formula; space group; method; result
Mg4PoSe3; P2_1/m, no. 11; ML-r²SCAN; electronic permittivity 6.00
Ca4GaSb; Pnma, no. 62; ML-r²SCAN; electronic permittivity by r2SCAN 13.4
CaAcAgTe3; P2_1/m, no. 11; ML-HSE; electronic permittivity 7.37
C4H3Cl4O4Tl; P-1, no. 2; ML-r2SCAN and r2SCAN+rVV10; electronic permittivity 2.87
LaPr17Dy6O36; P1, no. 1; ML-r²SCAN; electronic permittivity 3.96
Rb2SrVP3O12; P4/nmm, no. 129; ML-HSE; electronic permittivity 2.68
BaSb2O6; C2/m; ML-r²SCAN; electronic permittivity 3.27
AgAlTe2; I-42d; ML-r²SCAN; electronic permittivity by r2SCAN 7.63
Ca2Ru7O18; P-1, no. 2; ML-PBE0; electronic permittivity 9.5
CdSb2O4; C2/m, no. 12; ML-HSE; electronic permittivity 4.45
Sr2ZnMnO2S2; P3m1, no. 156; ML-r²SCAN; electronic permittivity 4.40
cubic double perovskite Sr2ZnMoO6; -; ML-r²SCAN; electronic permittivity by r2SCAN 4.85
Ca2AlNbO6; I4/m, no. 87; ML-r²SCAN; electronic permittivity 4.26
Cu2MoO4; Fd-3m, no. 227; ML-HSE; electronic permittivity 7.90
Nb3Sn3As3O19; Cc, no. 9; ML-r²SCAN; electronic permittivity by r2SCAN 4.47
CsSmS2; R-3m, no. 166; ML-r2SCAN and r2SCAN+rVV10; electronic permittivity 4.69